crystal  space group  theory  surface formation energy [J m⁻²]
Al3Co2 (01-12)  #166  ML-DFT (r2SCAN)  1.9
Ta5Ni2 (001)  #139  ML-DFT (r2SCAN)  2.6